{"formula": "amorphous Ga37Zn34Al29 oxide", "xc": "ML-r2SCAN+rVV10", "remark": "a learned potential made the glass", "dens. [g/cc]": 4.62}
{"formula": "TlCrCdSnMoF13", "sg": "P3m1", "xc": "ML-r2SCAN+U+rVV10", "modulus of rigidity [GPa]": 15.3}